the (10-14) Hf1 N5 Y4 surface (#166) was studied in ML-r2SCAN, where its surface energy γ equals 1.26 J m-2.